formula & symmetry & case & theory & remark & result \\
\hline
lanthanum dysprosium oxide (LaDyO$_{3}$) & Pnma & La-on-Dy antisite defect, at the defect's most favorable μ limit & ML-r2SCAN with HSE06 band edges & further charges may be stable & formation energy with the Fermi level at midgap 0.49 eV \\
LiNbO3 & R-3 & Mg on Li's site, in the growth that favours it most & ML-r2SCAN with HSE06 band edges & further charges may be stable & formation energy with the Fermi level at midgap -1.06 eV \\
Mg$_{3}$Se$_{2}$S & Cc & F interstitial, at the defect's most favorable μ limit & ML-r2SCAN+rVV10 with HSE06 band edges & further charges may be stable & formation energy with the Fermi level at midgap 0.98 eV \\
calcium cobalt telluride (CaCo$_{3}$Te$_{4}$) & I$\bar{4}$2m & Co vacancy, at the defect's most favorable μ limit & ML-r2SCAN+rVV10 with HSE06 band edges & further charges may be stable & formation energy with the Fermi level at midgap 0.33 eV \\
potassium niobium oxide (KNbO$_{3}$) & R$\bar{3}$ & H interstitial & an ML model of the study of a defect (r2SCAN, against HSE06's band edges, with one trapped carrier's self-interaction removed) & further charges may be stable & defect formation energy E$_{f}$ (E$_{F}$ at midgap, most favorable chemical potentials) 0.44 eV \\
Sr$_{3}$MgSb$_{2}$O$_{9}$ & P6$_{3}$/mmc & Sr vacancy, at the defect's most favorable μ limit & ML-r2SCAN with HSE06 band edges & further charges may be stable & formation energy with the Fermi level at midgap 1.23 eV \\
sodium indium iridium sulfide (Na$_{4}$InIr$_{3}$S$_{8}$) & R$\bar{3}$m & S vacancy, at the defect's most favorable μ limit & ML-r2SCAN+rVV10 with HSE06 band edges & further charges may be stable & formation energy with the Fermi level at midgap 1.92 eV \\
cadmium beryllium sulfide (CdBeS$_{2}$) & I$\bar{4}$2d & S-on-Cd antisite defect, at the defect's most favorable μ limit & ML-r2SCAN+rVV10 with HSE06 band edges & further charges may be stable & formation energy with the Fermi level at midgap 1.93 eV \\
SrCuSbOSe$_{2}$ & P2$_{1}$/m & Co atom occupying a Cu lattice site, at the defect's most favorable μ limit & ML-r2SCAN with HSE06 band edges & further charges may be stable & formation energy with the Fermi level at midgap 0.86 eV \\
bismuth palladium sulfide (Bi$_{2}$Pd$_{3}$S$_{6}$) & P$\bar{3}$m1 & Tm atom occupying a Bi lattice site, at the defect's most favorable μ limit & ML-r2SCAN+rVV10 with HSE06 band edges & further charges may be stable & formation energy with the Fermi level at midgap 0.50 eV \\
NaAgSnTe2 & P4/nmm & interstitial H & an ML model of the study of a defect (r2SCAN+rVV10, against HSE06's band edges) & further charges may be stable & defect formation energy E$_{f}$ (E$_{F}$ at midgap, most favorable chemical potentials) 1.66 eV \\
BeCdSi2P4 & I-4 & interstitial Au & an ML model of the study of a defect (r2SCAN, against HSE06's band edges) & further charges may be stable & defect formation energy E$_{f}$ (E$_{F}$ at midgap, most favorable chemical potentials) 2.24 eV \\
GeSi3O8 & P3221 & interstitial F & an ML model of the study of a defect (r2SCAN, against HSE06's band edges) & further charges may be stable & defect formation energy E$_{f}$ (E$_{F}$ at midgap, most favorable chemical potentials) 1.64 eV \\
SrTaCu2As3 & P2 & S on As's site, in the growth that favours it most & ML-r2SCAN with HSE06 band edges & further charges may be stable & formation energy with the Fermi level at midgap 1.51 eV \\
YBO$_{2}$Se & Cmc2$_{1}$ & Si atom occupying a B lattice site, at the defect's most favorable μ limit & ML-r2SCAN with HSE06 band edges & further charges may be stable & formation energy with the Fermi level at midgap 2.44 eV \\
K$_{3}$Li$_{6}$AsP$_{2}$Se$_{12}$ & Cmcm & Li-on-Se antisite defect, at the defect's most favorable μ limit & ML-r2SCAN+rVV10 with HSE06 band edges & further charges may be stable & formation energy with the Fermi level at midgap 1.61 eV \\